Surrogate-model predictions for materials that may not exist:

monolayer ZrS3 on NiSi2(111) was studied in ML-r2SCAN+rVV10, where its unrelaxed work of separation equals 0.4 J/m².

glassy Ti0.81P0.14Al0.05O2.045 was studied in ML-DFT-r2SCAN (remark: a learned potential made the glass), where its static dielectric constant equals 22.

Within ML-r2SCAN+rVV10 with HSE06 band edges, Ag(111) on LiTaO3(11−20) (lithium niobate structure) is found to have an electron barrier of 1.2 eV.

Within ML-r2SCAN+rVV10 with HSE06 band edges, single-layer Bi2Se3 supported on Ti3C2Cl2 (remark: this method failed a lab check) is found to have an electron barrier of -0.6 eV.

Ba0.5Pb0.5TiO3/Ba0.5Pb0.5SnO3, pseudomorphic on PrScO3(001) was studied in an ML model of a dielectric-dependent hybrid with spin–orbit coupling (remark: this method failed a lab check), where its hole barrier from the first layer into the second equals 0.8 eV.

Within ML-r2SCAN+rVV10, amorphous Bi59Pb41 oxide (remark: a learned potential made the glass) is found to have a formation energy of -1.2 eV/atom.

Within ML-r2SCAN with HSE06 band edges, the Hf2Au–Si(001) interface, with segregated As (remark: this method failed a lab check) is found to have an electron barrier of 0.2 eV.

Nitrogen interstitial migration in orthorhombic AlScN2 in Pmc2_1 (path: the easiest) was studied in ML-r2SCAN on a learned potential's paths, where its migration barrier equals 1.4 eV.